an ML model of a dielectric-dependent hybrid + spin-orbit coupling gives the PbTiO3–AgNbO3 heterointerface grown on BaZr0.75Sn0.25O3(001) (remark: this method failed a lab check) a conduction band offset of the second layer with respect to the first layer of -0.32 eV.
ML-r²SCAN gives VPd in #62 an enthalpy of formation of -0.18 eV per atom.
ML-r2SCAN+rVV10 predicts that LiCdGaS3 in #14 has a shear modulus μ of 16.3 GPa.
ML-r2SCAN+U predicts that VSO2F2 in #146 has an electron effective mass m* of 9.1 m0.